README: all listed values are machine-learned estimates of what the stated method would give and should not be cited as calculations or measurements. Some random noise has been added.

Turning to substitutional Ge placed at the Y-on-Si(111) interface (remark: an idealized interface), the estimated r2SCAN energy of segregation (dopant at the optimal interface site minus dopant in the semiconductor) amounts to about -0.4 eV.
For the dopant segregation energy (positive if the dopant prefers the semiconductor interior to every interface site) for Mg at a site normally held by Si located at the Si(110)/Sn boundary (remark: an idealized interface), the estimated r2SCAN value is about -1.4 eV.
Estimated r2SCAN bulk-to-interface transfer energy (dopant energy at the best interface site minus that in the semiconductor) for the Be_Si substitutional defect at the interface between Ti and Si(001) (remark: an idealized interface): -2.1 eV.
The estimated r2SCAN functional places the interfacial segregation energy (energy at the preferred interface site, taking the semiconductor interior as zero) for a single Ag interstitial at the interface between ZrW2 and Si(001) (remark: an idealized interface) at -2.21 eV.
Density functional theory with estimated r2SCAN puts the segregation energy per atom (most stable interface position minus a position inside the semiconductor) for interstitial Ag sitting between the Hf5Si3 film and the Si(111) surface (remark: an idealized interface) at -1.5 eV.
The entry for the Na_i defect at the interface between Au and Si(110) (remark: an idealized interface) records the estimated r2SCAN dopant segregation energy as -2.42 eV.
At the estimated r2SCAN level, the bulk-to-interface transfer energy (dopant energy at the best interface site minus that in the semiconductor) for an interstitial Cu atom in the interfacial region of amorphous Y0.9Hf0.1O1.55/SiGe3(001) (remark: an idealized interface; a learned potential made the glass) is -1.0 eV.
Checked the estimated r2SCAN dopant segregation energy (best interface site relative to the semiconductor interior, negative if the interface is preferred) for P substituting for Si at the interface between Tm and SiGe(001) (remark: an idealized interface) and got -1.80 eV.
Within estimated r2SCAN, the dopant segregation energy (best interface site relative to the semiconductor interior, negative if the interface is preferred) for As at a site normally held by Ge at the interface of Ge(001) with an overlayer of MoSi2 (remark: an idealized interface) comes to -1.23 eV.
If you need the bulk-to-interface segregation energy for a single Ti interstitial sitting between the ScZn (relaxed from COD 1527719) film and the Si(001) surface (remark: an idealized interface), estimated r2SCAN gives -2.5 eV.
For the segregation energy (negative when the best interface site is more stable than a site inside the semiconductor) of the Ti_i defect located at the Si(001)/HfGe boundary (remark: an idealized interface), estimated r2SCAN yields -4.0 eV.
The entry for Ru at an interstitial site at the interface that Si(001) forms with amorphous Ta0.7Ga0.3O2.2 (remark: an idealized interface; a learned potential made the glass) records the estimated r2SCAN best-site segregation energy as about 0.56 eV.
Applied to a single Zr interstitial at the Si(111) face beneath a layer of TaB2 (AlB2 type) (remark: an idealized interface), estimated r2SCAN gives the best-site segregation energy (interface minus semiconductor interior) as -1.9 eV.
Applied to Al at a site normally held by Si placed at the amorphous Al0.9Mg0.1O1.45-on-SiGe(001) interface (remark: an idealized interface; a learned potential made the glass), estimated r2SCAN gives the best-site segregation energy (interface minus semiconductor interior) as -1.2 eV.
The estimated r2SCAN prediction for the energy of segregation (dopant at the optimal interface site minus dopant in the semiconductor) of Mo3Si on Ge(001) with Sn substituting for Ge at the interface (remark: an idealized interface) is about -0.3 eV.
